Estimated by a model fitted to DFT

* wurtzite GaN [P63mc], B on Ga's site next to Ba on Ga's site: estimated HSE06 binding energy (positive if they attract) (Fermi level at the conduction band's bottom) 0.82 eV
* wurtzite AlN [No. 186], S(N)-As(N) associate: ML-predicted HSE06 binding energy (positive if they attract) (between neutral defects) 0.08 eV
* monoclinic HfO2, N(i)-I(O) associate: ML-estimated HSE06 binding energy (positive if they attract) (I_O(+1) + N_i(+1) → I_O–N_i(+2)) 0.32 eV
* zinc-blende SiGe [F-43m], N on Si's site next to Se on Ge's site, an ordered alloy: surrogate HSE06 binding energy (positive if they attract) (N_Si(-1) + Se_Ge(+1) → N_Si–Se_Ge(0)) 1.91 eV
* beta-Ga2O3 [No. 12], Zn(Ga)-Mo(Ga) associate: surrogate HSE06 binding energy (positive if they attract) (between neutral defects) 2.68 eV
* InGaZnO4 [P2/m], Mg on Zn's site next to Zr on Ga's site, an ordered alloy: ML-estimated HSE06 binding energy (positive if they attract) (between neutral defects) 0.06 eV
* 4H-SiC, K(i)-Be(Si) associate: surrogate HSE06 binding energy (positive if they attract) (Fermi level at the conduction band's bottom) 1.7 eV
* rutile GeO2, F(O)-Br(O) associate: ML-estimated HSE06 binding energy (positive if they attract) (Br_O(+1) + F_O(+1) + 2 e⁻ → Br_O–F_O(0)) 0.08 eV
* alpha-quartz SiO2 [P3221], Te on O's site next to interstitial Na: ML-estimated HSE06 binding energy (positive if they attract) (Te_O(0) + Na_i(+1) → Te_O–Na_i(+1)) 0.28 eV
* zinc blende ZnS [F4̄3m], defect pair of Hf replacing Zn and K replacing Zn: estimated HSE06 binding energy (positive if they attract) (Hf_Zn(0) + K_Zn(-1) → Hf_Zn–K_Zn(-1)) 0.14 eV
* ceria (CeO2), Sc(Ce)-Sb(Ce) associate: surrogate HSE06 binding energy (positive if they attract) (between neutral defects) 2.56 eV
* anatase TiO2, Lu(Ti)-Cl(O) associate: estimated HSE06 binding energy (positive if they attract) (Cl_O(+7) + Lu_Ti(-1) → Cl_O–Lu_Ti(+6)) 0.64 eV